# Learned estimates of DFT results for known or invented materials (not simulated directly)

Calculations on P-3m1 PtSe2(0001) on I-42d CuGaS2(101) with ML-r2SCAN+rVV10 with HSE06 band edges (remark: this method failed a lab check) yield an electron barrier of 1.42 eV.
Calculations on Ba4TiAs4 (space group P42/nmc, no. 137) with ML-HSE yield an estimated band gap of 1.22 eV.
With ML-HSE06 with spin–orbit coupling, we obtain for the interface of Si0.15625Ge0.84375 with Si0.25Ge0.75 on a (001) Si0.75Ge0.25 substrate (remark: this method failed a lab check) an electron barrier from the first layer into the second of -0.04 eV.
With ML-r2SCAN with HSE06's shift, we obtain for glassy magnesium-silicon-arsenic-tellurium (9 at.% Mg, 16 at.% Si, 13 at.% As and 62 at.% Te) (remark: a learned potential made the glass; this method failed a lab check) an estimated Tauc gap of 1.01 eV.
With ML-r2SCAN+rVV10, we obtain for I41/amd Sn(110) on R-3m Sr2NI(0001) (remark: this method failed a lab check) a work of separation of 0.28 J/m².
With ML-r²SCAN, we obtain for C3P2O2 (space group Cmmm, no. 65) a bulk modulus of 35.4 GPa.
With ML-r2SCAN+rVV10, we obtain for MgZnSe2 (space group Pna21, no. 33) a hole mass of 1.16 m_e.
Calculations on Im-3m Ta(100) on Pm-3m BaMoO3(100) with ML-r2SCAN+rVV10 (remark: this method failed a lab check) yield a work of separation of 3.53 J/m².
Calculations on Ga hopping between interstitial positions in In2Ga2AsP3 (space group P-43m, no. 215) (ion charge: 3, path: the easiest) with ML-r2SCAN+rVV10 on a learned potential's paths yield a migration barrier of 1.02 eV.
Calculations on C8H14N4Sn (space group P-1, no. 2) with ML-r2SCAN+rVV10 yield a mean electron mass of 3.6 m_e.
With ML-r2SCAN with HSE06 band edges, we obtain for RhGa on β-Ga2O3(010) (remark: this method failed a lab check) an electron barrier of 0.73 eV.
Calculations on Ni4Mo4Te17(Te2) (space group P1) with ML-HSE yield an electronic permittivity of 16.7.
With ML-r²SCAN, we obtain for Rb2Cu(CO3)2 (space group C2/m, no. 12) a hole mass of 2.45 m_e.
Calculations on the (212) surface of YMgNi10 (space group Pmmm) with ML-r²SCAN yield a surface energy of 2.06 J/m2.
Calculations on the Re(10-10)/1L BiOI contact with ML-r2SCAN+rVV10 with HSE06 band edges (remark: this method failed a lab check) yield an electron barrier of -0.52 eV.
With ML-DD-RSH-CAM, we obtain for a missing O atom in TeAs2O6 (space group Pmna, no. 53) (remark: further charges may be stable) a transition level above valence band (0/-1) of 4.09 eV.
With ML-GGA-PBEsol, we obtain for ScNi2Ir (space group P1, no. 1) a phonon-limited resistivity at 300 K of 44.3 μΩ cm.
With ML-r2SCAN with HSE06 band edges, we obtain for the interface between AuCu and β-Ga2O3(001) (remark: this method failed a lab check) an electron barrier of 1.38 eV.
With ML-r2SCAN+rVV10 with HSE06 band edges, we obtain for the Se self-interstitial in Zn3SeS2 (space group Fdd2, no. 43) (remark: further charges may be stable) a transition level above valence band (+1/0) of 0.63 eV.
With an ML model of a dielectric-dependent hybrid with spin–orbit coupling, we obtain for the interface of β-In0.5Ga1.5O3 with β-Al0.75Ga1.25O3 on a (001) β-Ga2O3 substrate (remark: this method failed a lab check) an electron barrier from the first layer into the second of 0.96 eV.
With ML-r2SCANh, we obtain for Ga2Ti2O7 (space group C2/m, no. 12) an electronic permittivity of 4.16.
With ML-HSE, we obtain for N at the O position in melilite-type Ba2ZnGe2O7 (remark: further charges may be stable) a transition level above valence band (0/-1) of 2.18 eV.
With ML-r2SCAN+rVV10 with HSE06 band edges, we obtain for TiN(001) on Na2O(110) (antifluorite structure) an electron barrier of -0.01 eV.
Calculations on the ZrC(100)/1L GeS contact with ML-r2SCAN+rVV10 with HSE06 band edges (remark: this method failed a lab check) yield an electron barrier of 1.21 eV.